Compound  Space group  System  Method  Remark  Result
Na2 O7 Si3  P-42_1m  -  ML-r²SCAN0  -  static relative permittivity 5.5
Ba1 Cu2 Mg1  P6_3/mmc  -  ML-DFT-r2SCAN  -  Drude plasma frequency 4.5 eV
Ti2InAgGePt3  R-3m  (0001) surface  ML-DFT-r2SCAN  -  γ_surf 0.9 J/m²
Nb1 Ta3 W1  C2/m  -  ML-DFT-r2SCAN  -  Drude plasma frequency 6.2 eV
SrF2(110)/CuGaSe2(101) interface  -  -  ML-r²SCAN+rVV10 with HSE06 band edges  -  valence-band edge of SrF2 above that of CuGaSe2 -4.5 eV
film of VNi2Ga on SiGe(100)  -  -  ML-r²SCAN with HSE06 band edges  this method failed a lab check  n-type Schottky barrier height 0.6 eV
ZnMoGeO6  P21212  (001) surface  ML-r²SCAN+D4  -  ionization energy 8.3 eV
Ba3Pt/amorphous SiO2 interface  -  -  ML-DFT-r2SCAN  a learned potential made the glass; this method failed a lab check  effective work function 2.8 eV
In2 La19 Sn4 Sr3 Zn12  Pmmn  -  ML-DFT-r2SCAN  -  bulk modulus 44 GPa
Ni1 Re1 Sn2 Ta2  I-42d  -  ML-DFT-r2SCAN  -  bulk modulus 180 GPa
FrGdCdTe3  Cmcm  -  ML-r²SCAN+rVV10  -  hole effective mass mh* 0.6 m_0
Cu3 P1 S1 Se3  Cm  Zn replacing Cu, under the most favorable growth conditions for the defect  ML-r²SCAN with HSE06 band edges  further charges may be stable  defect formation enthalpy with the Fermi energy at midgap 0.9 eV
Cmcm Pd3Te2(010) on Pnma BaCO3(101), fit 2  -  -  ML-r²SCAN+rVV10 with HSE06 band edges  this method failed a lab check  n-type Schottky barrier height 3.4 eV
Sr0.5Pb0.5Hf0.75Ge0.25O3/NaNb0.75Ta0.25O3 heterojunction, pseudomorphic on KTaO3(001)  -  -  an ML model of a dielectric-dependent hybrid with spin–orbit coupling  this method failed a lab check  conduction-band edge of NaTa0.25Nb0.75O3 above that of Sr0.5Pb0.5Hf0.75Ge0.25O3 -1.5 eV
Au1 Fe1 O4 Pr1  P-1  Mn replacing Fe  ML-DFT-HSE06  further charges may be stable; 4f levels left out  E(0/-1) - E_VBM 1.3 eV
a-Si0.19C0.66N0.06H0.09 (2.289 g/cm3)  -  -  ML-r²SCAN+rVV10  a learned potential made the glass  formation energy relative to the pure elements 0.3 eV/atom